La2TiZn12PtRh4 (Immm)
functional: ML-r²SCAN
plasma frequency: 3.19 eV

Rh6IrPt5 (Immm)
functional: ML-r²SCAN
plasma frequency: 6.89 eV

La3AlInAg4 (C2/m)
functional: ML-r²SCAN
plasma frequency: 2.75 eV

MnCu4Ga8 (I4/mmm)
functional: ML-r²SCAN
plasma frequency: 4.82 eV

Sr3Al13Zn2Ga (I41md)
functional: ML-r²SCAN
plasma frequency: 4.20 eV

TaRuIrZn (F-43m)
functional: ML-r²SCAN
plasma frequency: 1.48 eV

AsCo4Ga8 (I4/mmm)
functional: ML-r²SCAN
plasma energy in r2SCAN: 3.52 eV

Cd2TaF6 (Cmmm)
functional: ML-r²SCAN+rVV10
plasma frequency: 2.48 eV

La3MnAl3Ge2 (P-62m)
functional: ML-r²SCAN
plasma frequency: 1.76 eV

CaZrGe (P63/m)
functional: ML-r²SCAN
plasma frequency: 1.74 eV

Nb4GeB2P (R-3m)
functional: ML-r²SCAN
plasma frequency: 3.82 eV

Fe3Rh2PdGaAl2 (Cm)
functional: ML-r²SCAN
plasma frequency: 4.63 eV